# Predictions of a model fitted to DFT for real and hypothetical materials (not simulated directly)

[ML-r²SCAN] Ti3AlC2 in P63/mmc: bulk resistivity at room temperature = 16.5 μΩ-cm
[ML-r²SCAN] cubic Ti3NbSi3 in Pm-3m: bulk resistivity at room temperature = 74 μΩ-cm
[ML-r2SCAN+rVV10] tetragonal Ag2MgGaSe4 in I-4: E_f = -0.55 eV/atom
[ML-HSE06] Ge18Si6Se76 glass (remark: a learned potential made the glass): predicted electronic band gap ignoring tail states = 2.44 eV
[ML-r²SCAN] La6Lu2O in Fm-3m, (100) surface: surface energy γ = 0.76 J/m^2
[ML-r2SCAN+rVV10] Na4Bi3SbSe8 in P212121: m_e* = 0.40 m₀
[ML-r²SCAN] solid solution of lanthanum in palladium at a temperature of 900 K: Gibbs free energy of grain boundary segregation = -0.88 eV
[ML-r2SCAN+D4] rhombohedral Gd4SiS3 in R-3m, (11-20) facet: WF = 2.88 eV
[ML-r²SCAN] hexagonal YZr3 in P6_3/mmc: plasma frequency ω_p = 3.05 eV
[ML-r2SCAN+rVV10] Be7SnS8 in P3m1, temperature: 300: direction-averaged phonon thermal conductivity of the isotopically pure crystal at 300 K from the Boltzmann transport equation with r2SCAN = 15.5 W m⁻¹ K⁻¹
[ML-r2SCAN with HSE06 band edges] AuIn2/AlN(000-1) stack (remark: this method failed a lab check): n-SBH = 3.39 eV
[ML-r²SCAN] monoclinic SrCd(TeO3)2 in P2_1/c: predicted VBM–CBM gap = 3.75 eV
[ML-r2SCAN+rVV10 with HSE06 band edges] orthorhombic InI(111) contacted by CsCl-type HoRh(111) (remark: this method failed a lab check; 4f levels left out): n-SBH = 0.66 eV
[ML-r2SCAN with HSE06's shift] 84.7SnO2-10.2ZnO-2Al2O3-3.1WO3 glass (mol%) (remark: a learned potential made the glass; this method failed a lab check): predicted Tauc band gap = 2.44 eV
[ML-r²SCAN] tetragonal HoTi2Fe3 in P4/mmm, (110) facet: WF = 3.86 eV
[ML-r²SCAN] orthorhombic tantalum heminitride (Ta2N) in Pnma, (112) facet: WF = 4.12 eV